Estimates for ideal, clean interfaces

## RbGeI$_{3}$(100) (Pm$\bar{3}$m)/PrOI(001) (P4/nmm) stack
ML-estimated r2SCAN+rVV10 results
work of separation: 0.18 J/m²